Approximate values: calculated results with some random noise added.

We consider Bi in place of As at the interface of AlAs on GaAs(001) (1.56×10¹⁴ per cm²), for which the approximate DFT-r2SCAN segregation energy (from the interior of AlAs) is -0.34 eV.
Result for a nitrogen monovacancy next to aluminum substituting for silicon in sinoite (Si2N2O) (remark: Al_Si–v_N can rearrange into a lower defect; v_N(0) can rearrange into a lower defect; v_N can rearrange into a lower defect), approximate DFT-HSE06 level, binding energy (positive if they attract) (between neutral defects): about 3.79 eV.
Modelling C_Ge or C_Si at the Si0.5Ge0.5/Si(001) interface (1.69·10¹⁴ at./cm²) (remark: the alloy is an ordered stand-in) with approximate DFT-r2SCAN, one finds that the shift of the band offsets (Si0.5Ge0.5 less Si) is about -0.01 eV.
The predicted hole barrier from the lower sheet into the upper for a GeSe/HgI2 heterobilayer (remark: this method failed a lab check: barrier for holes), using approximate r2SCAN+rVV10 with HSE06 band edges, is about -1.63 eV.
For the valence offset (film less substrate) of the Ruddlesden-Popper Ca3Ti2O7(100)/hexagonal CuAlO2(10-10) interface, approximate r2SCAN+rVV10 with HSE06 band edges yields about 0.25 eV.
Density functional theory with approximate r2SCAN+rVV10 with HSE06 band edges puts the hole barrier for Al(111)/ML α-In2Se3 (octahedral In down) (remark: this method failed a lab check: a barrier's change between two contacts, against spectra) at about 1.94 eV.
The approximate DFT-r2SCAN data give the solute-vacancy binding energy (positive if they attract) for vacancy-assisted diffusion of substitutional molybdenum on tungsten sites in bcc W as about 0.0 eV.
Method: approximate DFT-HSE06; property: transition level above valence band (+1/0); structure: zinc substituting for aluminum next to chlorine substituting for oxygen in alpha-Al2O3; value: 0.62 eV.
For RuGa on an α-Ga2O3(0001) substrate (remark: this method failed its lab check), approximate r2SCAN with HSE06 band edges gives the electron barrier as about 1.36 eV.
Entry for the orthorhombic Ag3AsS4(110)/wurtz-stannite AgCd2GaS4(110) interface: approximate r2SCAN+rVV10 with HSE06 band edges conduction offset (film less substrate) = -0.4 eV.
The approximate DFT-HSE06 binding energy (positive if they attract) (between neutral defects) for tin on a lattice site next to antimony on a lattice site in diamond cubic Si is about -0.14 eV.
Approximate DFT-HSE06 predicts the binding energy (positive if they attract) (between neutral defects) for scandium substituting for gallium next to scandium substituting for gallium in wurtzite GaN to be 0.8 eV.
